Machine-learning estimates, not calculations

Formula  Space group  System  Method  Remark  Result
monoclinic HfO2  -  Lu_Hf-N_i pair  ML-estimated HSE06  shallow levels aren't counted  (+2/+1) level measured from the valence band maximum 1.25 eV
diamond cubic Si  Fd-3m  Al substituting for Si with Pd at a site normally held by Si as its nearest neighbour  ML-HSE06  -  binding energy (positive if they attract) (Al_Si(-1) + Pd_Si(+2) → Al_Si–Pd_Si(+1)) 1.25 eV
monoclinic ZrO2  P21/c  1NN complex of I substituting for O with La substituting for Zr  ML-estimated HSE06  shallow levels aren't counted  +2/0 ionization level above the VBM 0.96 eV
low quartz (SiO2)  -  nearest-neighbor pair of an Y_Si substitution and a P_Si substitution  ML-predicted HSE06  -  binding energy (positive if they attract) (Fermi level at mid-gap) 1.63 eV
bulk hexagonal BN  -  Sb_B-H_i complex  surrogate HSE06  -  E_B (neutral) 2.93 eV
wurtzite GaN  P63mc  substitutional Ca on the Ga site paired with the C_Ga substitutional defect at nearest-neighbour distance  ML-predicted HSE06  -  binding energy in the neutral charge state 3.88 eV
SiC  -  Zr interstitial with charge +2, 4H  ML-predicted r2SCAN  -  energy barrier for diffusion (excluding formation) 2.11 eV
Al2O3  R-3c  0 state of the interstitial Co atom, corundum  estimated r2SCAN  -  rate-limiting migration barrier 1.7 eV
InGaZnO4  P2/m  nearest-neighbour configuration of a single K interstitial and one Zr atom in place of a host Ga atom, an ordered alloy  estimated HSE06  -  energy released by the reaction Zr_Ga(+1) + K_i(+1) → Zr_Ga–K_i(+2) -0.22 eV
wurtzite ZnO  -  nearest-neighbour configuration of Ti substituting for Zn and one Br atom in place of a host O atom  ML-predicted HSE06  -  Fermi-level-dependent binding energy at mid-gap -1.17 eV
rutile GeO2  -  complex of silicon substituting for germanium and a Cl_i interstitial  ML-estimated HSE06  shallow levels aren't counted  charge transition level (+1/-1) below the conduction band minimum 0.66 eV
wurtzite AlN  P63mc  Fe on Al's site next to Ga on N's site  ML-HSE06  -  binding energy associated with Fe_Al(-1) + Ga_N(0) → Fe_Al–Ga_N(-1) 1.33 eV